Estimates from a network trained on simulations for materials that may not exist:

[ML-r²SCAN+rVV10] W2C (010) [Pbcn] with a CdTe (110) [F-43m] overlayer (remark: this method failed a lab check): work of separation (WoS) = 1.88 J/m2
[ML-r²SCAN+rVV10] C2/m TaTe2(20-1) on R-3m Sr3V2O8(01-15) (remark: this method failed a lab check): work of separation (WoS) = 0.36 J/m2
[ML-r²SCAN+rVV10] LuMg (110) [Pm-3m] with an AlGaAs2 (100) [P-4m2] [zincblende (110)] overlayer, fit 2 (remark: this method failed a lab check): work of separation (WoS) = 2.28 J/m2
[ML-r²SCAN+rVV10] MgAs4 (103) [P4_12_12] with a KAs (001) [P2_12_12_1] overlayer (remark: this method failed a lab check): work of separation (WoS) = 0.59 J/m2
[ML-r²SCAN+rVV10] WC (10-10) [P-6m2] with a Si3Ge (112) [P-4m2] [diamond structure (110)] overlayer, fit 4 (remark: this method failed a lab check): work of separation (WoS) = 3.05 J/m2
[ML-r²SCAN+rVV10] Immm LiC(101) on Fm-3m ZrO2(111), fit 2 (remark: this method failed a lab check): work of separation (WoS) = 0.75 J/m2
[ML-r²SCAN+rVV10] CaS (100) [Fm-3m] with an AgIn5Se8 (001) [P-42m] overlayer (remark: this method failed a lab check): work of separation (WoS) = 0.50 J/m2
[ML-r²SCAN+rVV10] P63/mmc Nb4AlC3(0001) on P63mc ZnO(11-20) (remark: this method failed a lab check): work of separation (WoS) = 2.93 J/m2
[ML-r²SCAN+rVV10] CaI2 (0001) [P-3m1] with a SrHg (110) [Pm-3m] overlayer (remark: this method failed a lab check): work of separation (WoS) = 0.27 J/m2
[ML-r²SCAN+rVV10] P4/mbm Mo3B2(100) on C2/m HgCdO2(100) (remark: this method failed a lab check): work of separation (WoS) = 3.28 J/m2
[ML-r²SCAN+rVV10] Ca3PN (110) [Pm-3m] with a Sn (101) [I4_1/amd] overlayer (remark: this method failed a lab check): work of separation (WoS) = 1.19 J/m2
[ML-r²SCAN+rVV10] CaCd2P2 (0001) [P-3m1] with a CdZnTe2 (100) [P-4m2] [zincblende (110)] overlayer (remark: this method failed a lab check): work of separation (WoS) = 0.49 J/m2
[ML-r²SCAN+rVV10] SnF4 (001) [I4/mmm] with a Pt (110) [Fm-3m] overlayer, fit 2 (remark: this method failed a lab check): work of separation (WoS) = 0.36 J/m2
[ML-r²SCAN+rVV10] Cu (111) [Fm-3m] with a ScAlN2 (100) [Pmc2_1] [wurtzite (11-20)] overlayer (remark: this method failed a lab check): work of separation (WoS) = 2.05 J/m2
[ML-r²SCAN+rVV10] Cmcm V2B3(010) on Fm-3m CaSe(100) (remark: this method failed a lab check): work of separation (WoS) = 1.30 J/m2
[ML-r²SCAN+rVV10] LiF (100) [Fm-3m] with a NaCl (110) [Fm-3m] overlayer (remark: this method failed a lab check): work of separation (WoS) = 0.22 J/m2